Machine-learning estimates, not calculations

ML-predicted HSE06 gives Fe on Hf's site next to Ni on Hf's site in HfO2 [Pca21] (remark: shallow levels aren't counted) a (4−/5−) charge transition level below the CBM of 0.82 eV. ML-HSE06 gives the Na-Se pair (Na_{Y}–Se_{O}) in bixbyite yttrium sesquioxide (remark: shallow levels aren't counted) a (0/−) charge transition level below the CBM of 3.51 eV. surrogate HSE06 gives Te on C's site next to interstitial Na in C [Fd-3m] (remark: shallow levels aren't counted) a (+/0) charge transition level below the CBM of 0.54 eV. ML-HSE06 predicts that the La-F pair (La_{B}–F_{i}) in hexagonal boron nitride (remark: shallow levels aren't counted) has a (0/−) charge transition level below the CBM of 2.93 eV. surrogate HSE06 gives the Ca-F pair (Ca_{Al}–F_{O}) in alpha-aluminum(III) oxide [#167] (remark: shallow levels aren't counted) a (2+/+) charge transition level below the CBM of 7.84 eV. ML-predicted HSE06 gives Cd on Zn's site next to Fe on Zn's site in wurtzite ZnO [P63mc] (remark: shallow levels aren't counted) a (+/0) charge transition level below the CBM of 0.69 eV. surrogate HSE06 predicts that the Ta-Ta pair (Ta_{Hf}–Ta_{Hf}) in monoclinic hafnium zirconate [#7] (ordered alloy) (remark: shallow levels aren't counted) has a (2−/3−) charge transition level below the CBM of 0.49 eV. ML-predicted HSE06 predicts that the Ge-P pair (Ge_{Si}–P_{N}) in β-trisilicon tetranitride [#176] (remark: shallow levels aren't counted) has a (3+/2+) charge transition level below the CBM of 5.7 eV. ML-estimated HSE06 predicts that the In-N pair (In_{Ge}–N_{i}) in zinc blende SiGe [#216] (ordered alloy) (remark: shallow levels aren't counted) has a (−/2−) charge transition level below the CBM of 0.05 eV.